Estimates, from a fitted model

RbEuGeS4 displays an ML-estimated bandgap of 1.66 eV.
Ba3Sn0.2Bi2.8Se8 displays an ML-estimated bandgap of 0.88 eV.
Rb0.2Cs1.8InAlSe4 displays an ML-estimated bandgap of 3.57 eV.
LaSiAs0.6P2.4 displays an ML-estimated bandgap of 0.43 eV.
Nb2SeO5 displays an ML-estimated bandgap of 3.35 eV.
Eu0.99Al0.01C2N2O2 displays an ML-estimated bandgap of 2.97 eV.
Sr8In6Se2S15 displays an ML-estimated bandgap of 2.84 eV.